Machine-learning estimates, not calculations

Calculations on VRh₃(110) (Pm3̄m) on top of LaMg₂(110) (Fd3̄m) with ML-predicted r2SCAN+rVV10 yield a work of separation of 3.97 J/m².
Calculations on Ru₂Si(001) (Pnma) on top of NbAs(001) (I4₁md) with ML-predicted r2SCAN+rVV10 yield a work of separation of 4.62 J/m².
Calculations on P63/mcm Sc5Ge3(0001) on F-43m AlP(111)B with ML-predicted r2SCAN+rVV10 (remark: this method failed a lab check: work of separation) yield a work of separation of 2.44 J/m².
With ML-predicted r2SCAN+rVV10, we obtain for Pt₂Ge₃(001) (Pnma) on top of NbSe₃(101̄) (P2₁/m) a work of separation of 0.81 J/m².
With ML-predicted r2SCAN+rVV10, we obtain for Fm-3m ScS(100) on R-3m Ba2NF(10-14) (remark: this method failed a lab check: work of separation) a work of separation of 0.87 J/m².
With ML-predicted r2SCAN+rVV10, we obtain for TaN(101̄1) (P6̄2m) on top of TaAs₂(201̄) (C2/m) a work of separation of 2.2 J/m².
Calculations on La₂TiO₅(100) (Pnma) on top of SmSI(0001) (R3̄m) with ML-predicted r2SCAN+rVV10 yield a work of separation of 0.45 J/m².
With ML-predicted r2SCAN+rVV10, we obtain for Ru(101̄1) (P6₃/mmc) on top of Ni₃B(011) (Pnma) a work of separation of 4.82 J/m².
Calculations on TaNi₂(001) (I4/mmm) on top of TaN(101̄0) (P6̄2m) with ML-predicted r2SCAN+rVV10 yield a work of separation of 3.92 J/m².
With ML-predicted r2SCAN+rVV10, we obtain for ZrRu(100) (Pm3̄m) on top of GeF₂(011) (P2₁2₁2₁) (remark: this method failed a lab check: work of separation) a work of separation of 3.01 J/m².
Calculations on Rh(001) on TiSi₂(010) (C49 structure) with ML-predicted r2SCAN+rVV10 (remark: this method has passed no lab check, and failed one on pairs that react) yield a work of separation of 5.4 J/m².
Calculations on AlInN₂(010) (Pmc2₁) [wurtzite (10-10)] on top of ScAl₃N₄(010) (Cm) [wurtzite (11-20)] with ML-predicted r2SCAN+rVV10 yield a work of separation of 1.85 J/m².
With ML-predicted r2SCAN+rVV10, we obtain for GeO₂(101̄0) (P3₁21) on top of BaBr₂(001) (Pnma) a work of separation of 0.89 J/m².
With ML-predicted r2SCAN+rVV10, we obtain for P42/mnm MoO2(100) on Im-3m Li(100) a work of separation of 1.87 J/m².
With ML-predicted r2SCAN+rVV10, we obtain for I4/mmm NbPd3(001) on Pnma SrRuO3(010) a work of separation of 4.3 J/m².
Calculations on Cd(0001) on Hf-terminated HfB₂(0001) (aluminium diboride type) with ML-predicted r2SCAN+rVV10 (remark: this method has passed no lab check, and failed one on pairs that react) yield a work of separation of 3.1 J/m².